Surrogate-model predictions

Formula; System; Functional; Remark; (2−/−) level relative to the valence band maximum [eV]
gallium(III) nitride; (Te(N) + V(Ga)) complex; ML-HSE; shallow levels aren't counted; 2.32